ML estimates for materials that may not exist (not first-principles results)

[an ML model of a dielectric-dependent hybrid + SOC] KNb0.25Sb0.75O3/YLuO3 on K0.5Ag0.5SbO3(001) (remark: this method failed a lab check): VBO (KNb0.25Sb0.75O3 relative to YLuO3) = -1.05 eV
[an ML model of a dielectric-dependent hybrid + SOC] Sr0.5Pb0.5Zr0.25Hf0.75O3/SrHfO3 heterojunction on LaInO3(001) (remark: this method failed a lab check): VBO (Sr0.5Pb0.5Zr0.25Hf0.75O3 relative to SrHfO3) = 1.18 eV
[an ML model of a dielectric-dependent hybrid + SOC] β-Al1.5In0.5O3/β-Al0.25In0.5Ga1.25O3 heterojunction on β-AlGaO3(010) (remark: this method failed a lab check): VBO (β-Al1.5In0.5O3 relative to β-Al0.25In0.5Ga1.25O3) = -0.40 eV
[an ML model of a dielectric-dependent hybrid + SOC] β-Ga2O3/β-Al0.75In0.5Ga0.75O3 heterojunction on β-Al0.25Ga1.75O3(−201) (remark: this method failed a lab check): VBO (β-Ga2O3 relative to β-Al0.75In0.5Ga0.75O3) = -0.32 eV
[an ML model of a dielectric-dependent hybrid + SOC] KTaO3/PbGeO3 on SrTiO3(001) (remark: this method failed a lab check): VBO (KTaO3 relative to PbGeO3) = -1.06 eV
[an ML model of a dielectric-dependent hybrid + SOC] β-Al1.5In0.5O3/β-Al0.5Ga1.5O3 heterojunction on β-AlGaO3(010) (remark: this method failed a lab check): VBO (β-Al1.5In0.5O3 relative to β-Al0.5Ga1.5O3) = -0.28 eV
[an ML model of a dielectric-dependent hybrid + SOC] β-Al1.5In0.25Ga0.25O3/β-Al1.25In0.5Ga0.25O3 heterojunction on β-Al0.75Ga1.25O3(010) (remark: this method failed a lab check): VBO (β-Al1.5In0.25Ga0.25O3 relative to β-Al1.25In0.5Ga0.25O3) = -0.08 eV
[an ML model of a dielectric-dependent hybrid + SOC] β-Al1.25Ga0.75O3/β-Al0.75In0.5Ga0.75O3 heterojunction on β-Al1.25Ga0.75O3(001) (remark: this method failed a lab check): VBO (β-Al1.25Ga0.75O3 relative to β-Al0.75In0.5Ga0.75O3) = -0.44 eV
[an ML model of a dielectric-dependent hybrid + SOC] Ca0.5Pb0.5Zr0.5Hf0.5O3/AgTa0.25Nb0.75O3 heterojunction on NaNbO3(001) (remark: this method failed a lab check): VBO (Ca0.5Pb0.5Zr0.5Hf0.5O3 relative to AgTa0.25Nb0.75O3) = 0.35 eV
[an ML model of a dielectric-dependent hybrid + SOC] β-Al1.5In0.5O3/β-Ga2O3 heterojunction on β-Al0.75Ga1.25O3(010) (remark: this method failed a lab check): VBO (β-Al1.5In0.5O3 relative to β-Ga2O3) = -0.19 eV
[an ML model of a dielectric-dependent hybrid + SOC] β-Al1.5Ga0.5O3/β-Al1.5In0.5O3 heterojunction on β-Al0.5Ga1.5O3(−201) (remark: this method failed a lab check): VBO (β-Al1.5Ga0.5O3 relative to β-Al1.5In0.5O3) = -0.38 eV
[an ML model of a dielectric-dependent hybrid + SOC] Ca0.5Pb0.5Zr0.75Sn0.25O3/BaSnO3 heterojunction on BiSc0.25Lu0.75O3(001) (remark: this method failed a lab check): VBO (Ca0.5Pb0.5Zr0.75Sn0.25O3 relative to BaSnO3) = 1.46 eV
[an ML model of a dielectric-dependent hybrid + SOC] Ba0.5Sr0.5HfO3/SrZr0.25Sn0.75O3 heterojunction on SrTiO3(001) (remark: this method failed a lab check): VBO (Ba0.5Sr0.5HfO3 relative to SrZr0.25Sn0.75O3) = 0.32 eV
[an ML model of a dielectric-dependent hybrid + SOC] AgNbO3/LaGaO3 heterojunction on LSAT(001) (remark: this method failed a lab check): VBO (AgNbO3 relative to LaGaO3) = 1.16 eV
[an ML model of a dielectric-dependent hybrid + SOC] β-Al0.75Ga1.25O3/β-Al1.25Ga0.75O3 heterojunction on β-Al0.25Ga1.75O3(010) (remark: this method failed a lab check): VBO (β-Al0.75Ga1.25O3 relative to β-Al1.25Ga0.75O3) = 0.09 eV
[an ML model of a dielectric-dependent hybrid + SOC] BiScO3/KNbO3 on BiLuO3(001) (remark: this method failed a lab check): VBO (BiScO3 relative to KNbO3) = 0.32 eV
[an ML model of a dielectric-dependent hybrid + SOC] NaTaO3/SrHf0.75Sn0.25O3 heterojunction on LaGaO3(001) (remark: this method failed a lab check): VBO (NaTaO3 relative to SrHf0.75Sn0.25O3) = 0.15 eV
[an ML model of a dielectric-dependent hybrid + SOC] SrZrO3/K0.5Ag0.5Ta0.25Nb0.75O3 on BaTiO3(001) (remark: this method failed a lab check): VBO (SrZrO3 relative to K0.5Ag0.5Ta0.25Nb0.75O3) = -0.77 eV
[an ML model of a dielectric-dependent hybrid + SOC] AgTaO3/AgTaO3 heterojunction on BaSnO3(001) (remark: this method failed a lab check): VBO (first layer relative to the second layer) = 0.01 eV
[an ML model of a dielectric-dependent hybrid + SOC] β-Ga2O3/β-AlGaO3 on β-Al0.5In0.25Ga1.25O3(010) (remark: this method failed a lab check): VBO (β-Ga2O3 relative to β-AlGaO3) = 0.01 eV
[an ML model of a dielectric-dependent hybrid + SOC] NaTaO3/KNb0.25Sb0.75O3 on NdGaO3(001) (remark: this method failed a lab check): VBO (NaTaO3 relative to KNb0.25Sb0.75O3) = 0.19 eV
[an ML model of a dielectric-dependent hybrid + SOC] β-Al1.5In0.25Ga0.25O3/β-Al1.25Ga0.75O3 heterojunction on β-Al1.25In0.25Ga0.5O3(−201) (remark: this method failed a lab check): VBO (β-Al1.5In0.25Ga0.25O3 relative to β-Al1.25Ga0.75O3) = 0.15 eV
[an ML model of a dielectric-dependent hybrid + SOC] LaAl0.75Sc0.25O3/KTaO3 heterojunction on K0.5Na0.5NbO3(001) (remark: this method failed a lab check): VBO (LaAl0.75Sc0.25O3 relative to KTaO3) = 0.15 eV
[an ML model of a dielectric-dependent hybrid + SOC] LaAlO3/BiAl0.75Sc0.25O3 on BiAl0.75Sc0.25O3(001) (remark: this method failed a lab check): VBO (LaAlO3 relative to BiAl0.75Sc0.25O3) = -0.94 eV